Every entry in this file is a machine-learned estimate of what the listed functional would return, not a calculated or measured result. Some random noise has been added.

The short answer is that the ML-predicted HSE06 pair stabilization energy (energy saved by combining two neutral defects into a neutral complex) for Co substituting for Ge with a single N interstitial as its nearest neighbour in SiGe, ordered as zinc blende (the real alloy is random) is about 1.3 eV.
What does ML-predicted HSE06 give for the defect binding energy (pair and separate parts all uncharged, positive means bound) of a complex of an extra Cu atom between lattice sites and Pt on a host lattice site at nearest-neighbour separation in Ge? 1.34 eV.
When Tl(0001) bonded to MgB2(10-11) (aluminium diboride structure) with 11.1 atoms/nm² of N in between (remark: this method has passed no lab check, and failed one on pairs that react) is treated with ML-predicted r2SCAN+rVV10, the relaxed adhesion energy (work per area to split the interface, minimized over which surface keeps the impurity) is 0.86 J/m².
Result for PtCoO2(01-12) (delafossite structure) covered first with H at 0.88 monolayer coverage and then with Al3Sc(111) (remark: not checked against measurements), ML-predicted r2SCAN level, film-substrate work of separation (including relaxation, with the impurity remaining on the surface where it is more stable): 1.58 J/m2.
Using ML-predicted HSE06, we find that the pair binding strength (energy by which the neutral pair lies below its separate neutral constituents) for Ti substituting for Si adjacent to P substituting for Si in Si is about 1.39 eV.
The table lists the ML-predicted r2SCAN segregation energy for Be at a site normally held by Si sitting between the ErBi (relaxed from COD 1539423) film and the Si(111) surface (remark: an idealized interface) as -1.6 eV.
Within ML-predicted HSE06, the association energy (energy released on pairing, with all species neutral) for LaAlO3 containing substitutional Si on the La site and an extra Zn atom between lattice sites as nearest neighbours comes to 5.22 eV.
As for As at a site normally held by Ge and Pt on the Ge sublattice on neighbouring sites in germanium (remark: all defects neutral), the binding energy with ML-predicted HSE06 comes out at 1.3 eV.
Based on ML-predicted HSE06, the defect binding energy (pair and separate parts all uncharged, positive means bound) for silicon with substitutional In on the Si site sitting right next to Au at an interstitial site is estimated at 1.24 eV.
The ML-predicted r2SCAN value of the energy of segregation (dopant at the optimal interface site minus dopant in the semiconductor) for Sb on the Si sublattice sitting between the Mo3Si film and the Si(111) surface (remark: an idealized interface) is about -0.52 eV.
Estimated neutral-pair binding energy (positive when the pair is more stable than its separate neutral parts) for a single Cd atom replacing Y and an interstitial Al atom side by side in Y2O3 (ML-predicted HSE06): 6.0 eV.
For the F_i defect at the plane of contact between Pt (fcc) and Ge(111) (remark: an idealized interface), we find the ML-predicted r2SCAN segregation energy (dopant energy at the best interface site minus that inside the semiconductor) to be -0.2 eV.
System: a defect pair in zinc-blende CdTe with F substituting for Te next to substitutional Au on the Cd site; functional: ML-predicted HSE06; complex binding energy (sum of the two neutral formation energies minus that of the neutral pair): about 1.2 eV.
The ML-predicted HSE06 binding energy (neutral pair relative to its separate neutral parts, positive if bound) for Ti at an interstitial site next to the Sb-on-Ge substitution in Ge is 0.3 eV.
Modelling the PtGe2/Si(110) interface with B at a site normally held by Si (remark: an idealized interface) with ML-predicted r2SCAN, one finds that the segregation energy per atom (most stable interface position minus a position inside the semiconductor) is -0.48 eV.
Note that the ML-predicted HSE06 full dissociation energy (cost of separating the cluster into a vacancy and individual dopants, all neutral) for a cluster of two Al and two B substituted next to a vacancy in germanium is 1.18 eV.
